CaPbGeCl₆ (P4₂nm) by ML-r²SCAN+rVV10 -> mean electron mass 1.06 electron masses
Hf₂Si contact to GaP (001) by ML-r²SCAN with HSE06 band edges (remark: this method failed a lab check) -> electron barrier 1.02 eV
AgCa on amorphous HfSiO4 by ML-r²SCAN (remark: a learned potential made the glass) -> unrelaxed work of separation 2.12 J/m²
Co (0001) coating on SrO (001) by ML-r²SCAN+rVV10 (remark: this method failed a lab check) -> work of separation 0.99 J/m²